Task: estimate the ML-r2SCAN+rVV10 shifted to the HSE06 gap result for triclinic S$_{18}$H$_{16}$F$_{4}$As$_{2}$ (space group P$\bar{1}$).
Answer: direct absorption onset at α = 10 μm⁻¹ 3.63 eV

Q: What does ML-DFT (r2SCAN) give for Mg4Al7Fe2Au2 (space group Ama2)?
A: The v$_{l}$ is 5.37 km s⁻¹.

Task: estimate the ML-DFT (r2SCAN) result for YZr3Ga2 (space group Pmc21).
Answer: λ × ρ$_{0}$ 25.6 ×10⁻¹⁶ Ω m²

Q: What does ML-DFT (r2SCAN) give for YMn2Sb2 (space group I4/mmm)?
A: The ΔE$_{f}$ with SOC is -0.47 eV per atom.

Q: What does ML-DFT (r2SCAN) give for orthorhombic AlMo$_{5}$ (space group Cmmm)?
A: The transverse elastic wave velocity v$_{t}$ is 3.58 km s⁻¹.

Q: What does ML-DFT (r2SCAN) give for orthorhombic MnPd$_{3}$Ge$_{2}$ (space group Pmc2$_{1}$)?
A: The V/N is 15.2 Å³/atom.

Q: What does ML-r2SCAN+rVV10 give for rhombohedral HgGaAsSe (space group R3m)?
A: The phonon free energy F$_{ph}$(200 K) is -9.5 meV per atom.

Task: estimate the ML-r2SCAN+rVV10 result for tetragonal Zr$_{2}$B$_{2}$Te$_{4}$O$_{13}$ (space group P4$_{2}$/mmc).
Answer: ΔE to next CB 0.08 eV

Q: What does ML-DFT (r2SCAN) give for orthorhombic LaY$_{2}$Dy$_{2}$ (space group Cmcm)?
A: The D(E$_{F}$) is 1.28 per eV per atom.

Task: estimate the ML-DFT (r2SCAN) result for orthorhombic Na$_{4}$Zn$_{3}$S$_{5}$ (100) (space group Pnma).
Answer: occupied surface-state level above the bulk VBM 0.336 eV

Task: estimate the ML-r2SCAN with HSE06 band edges result for Gd on Ca's site in CaSO4 (space group Cmcm) (in the growth that favours it most) (remark: further charges may be stable).
Answer: defect formation energy ΔH$_{D}$,q (q = 0, E$_{F}$ = E$_{V}$) 2.51 eV

Q: What does ML-DFT (r2SCAN) give for tetragonal SrMn$_{2}$Si$_{2}$ (space group I4/mmm) (remark: probably metallic, and in good metals electrons carry most of the heat)?
A: The κ$_{min}$ is 1.00 W/(m K).

Q: What does ML-r2SCAN+rVV10 give for ZrS$_{2}$(0001) on top of cubic PbTiO$_{3}$(110), lattice match 2?
A: The interface dipole Δ is 0.12 eV.

Q: What does ML-r2SCAN+rVV10 give for orthorhombic PO$_{2}$F (space group Pnma) (at 300 kelvin)?
A: The median phonon mean free path for heat conduction is 6.8 nm.

Task: estimate the ML-r2SCAN+rVV10 result for Ca8TaAl3Pd (space group Cmcm).
Answer: resistivity × MFP, worst axis 60 ×10⁻¹⁶ Ω m²

Task: estimate the ML-DFT (r2SCAN) result for Ca9TiCu2P2Au3 (space group P4/mmm).
Answer: real part ε$_{1}$ of the complex permittivity for 633 nm light -1.6